Estimated by a model fitted to DFT

Crystal & Space group & Case & Method & Remark & Result \\
\hline
β-Ga2O3 & - & N on O's site next to interstitial O & ML-predicted HSE06 & shallow levels aren't counted & transition level above valence band (0/-1) 2.54 eV \\
α-quartz GeO2 & P3121 & hydrogen interstitial next to an extra, interstitial hydrogen atom & ML-HSE06 & shallow levels aren't counted & transition level above valence band (+2/0) 3.14 eV \\
HfO2 & Pca21 & F on O's site next to interstitial Cr & surrogate HSE06 & shallow levels aren't counted & ε(+1/0) − E_V 4.72 eV \\
InGaZnO4 & P2/m & single Be atom replacing Zn next to one N atom in place of a host O atom, an ordered alloy & surrogate HSE06 & shallow levels aren't counted & E(+4/+2) − E_VBM 1.23 eV \\
α-quartz SiO2 & - & Ca_Si-Si_O pair & surrogate HSE06 & shallow levels aren't counted & E(-2/-4) − E_VBM 6.89 eV \\
wurtzite AlN & - & Zr_Al-Cl_i complex & ML-predicted HSE06 & shallow levels aren't counted & ε(-1/-2) − E_V 5.49 eV \\
rutile TiO2 & P42/mnm & vanadium interstitial defect adjacent to W replacing Ti & surrogate HSE06 hybrid DFT & shallow levels aren't counted & E(2+/+) - E_VBM 2.82 eV \\
HfZrO4 & Pc & sodium on the hafnium site next to a V_Zr vacancy, an ordered alloy & surrogate HSE06 & shallow levels aren't counted & (-2/-3) level measured from the valence band maximum 1.83 eV \\
monoclinic ZrO2 & P21/c & germanium replacing a zirconium atom paired with rhenium replacing a zirconium atom & ML-estimated HSE06 & shallow levels aren't counted & transition level above valence band (+3/+2) 2.32 eV \\
wurtzite GaN & P63mc & Cl_N-Fe_i complex & surrogate HSE06 & shallow levels aren't counted & position of the +4/+3 level above the VBM 0.15 eV \\
zinc-blende GaP & - & Na_Ga-Y_Ga pair & estimated HSE06 & shallow levels aren't counted & thermodynamic charge transition level (-1/-2) from the valence band 0.61 eV \\
rutile SnO2 & P42/mnm & B_Sn-Se_O pair & ML-predicted HSE06 & shallow levels aren't counted & +5/+3 thermodynamic level (from VBM) 0.35 eV \\